# Surrogate-model predictions (not simulated directly)

La6Si4AgIr4Rh (P-4m2); ML-r²SCAN; imaginary part of the dielectric function at 633 nm 16.4
TiMn2Al5 (P4/mmm); ML-r²SCAN; imaginary part of the dielectric function at 633 nm 24.6
Y12Zn5Sb14Te2As3 (P3); ML-r2SCAN+rVV10; imaginary part of the dielectric function at 633 nm 12.8
Mg9Cr3In3FePd4 (C2/m); ML-r²SCAN; imaginary part of the dielectric function at 633 nm 20.0
Mn6YSnN2 (P4/mmm); ML-r²SCAN; imaginary part of the dielectric function at 633 nm 15.5
VFe4In (F-43m); ML-r²SCAN; imaginary part of the dielectric function at 633 nm 24.4
Ti2Ga3Ni10Ge5Au6 (P4/mmm); ML-r²SCAN; imaginary part of the dielectric function at 633 nm 20.0
Fe2GaSi (Pm-3m); ML-r²SCAN; imaginary part of the dielectric function at 633 nm 21.0
Sc3Ag9Tb2 (Immm); ML-r²SCAN; imaginary part of the dielectric function at 633 nm 11.9
In2Al2Ge (P4/mbm); ML-r²SCAN; imaginary part of the dielectric function at 633 nm 24.6
PtSbSe4 (C2/m); ML-r2SCAN+rVV10; imaginary part of the dielectric function at 633 nm 11.0
Ca2Ag2In (C2/m); ML-r²SCAN; imaginary part of the dielectric function at 633 nm 12.2
BaYPt2 (P-6m2); ML-r²SCAN; imaginary part of the dielectric function at 633 nm 10.5
PtCoGa (Cm); ML-r²SCAN; imaginary part of the dielectric function at 633 nm 20.3
Ce4Lu6Ni4Pd6Pb5 (Amm2); ML-r²SCAN; imaginary part of the dielectric function at 633 nm 20.5
Pt3Au5 (P2/m); ML-r²SCAN; imaginary part of the dielectric function at 633 nm 17.6